Ga0.25In0.75As–Al0.9375In0.0625As heterointerface grown on GaAs(001) by ML-HSE06 + spin-orbit coupling (remark: this method failed a lab check) → electron barrier from the first layer into the second 0.71 eV
Ca4O8TiZn2 [#148] by ML-HSE06+D3 → formation energy -2.72 eV per atom